Machine-learning estimates, not calculations

Q: What does ML-predicted HSE06 hybrid DFT give for a pair made of substitutional nitrogen on the oxygen site and substitutional cadmium on the hafnium site (NO–CdHf) in polar orthorhombic hafnium oxide (space group Pca21)?
A: The binding energy for (Cd_Hf–N_O)^{2-} from Cd_Hf^{2-} + N_O^{0} (energy cost of separating the pair) is 0.2 eV.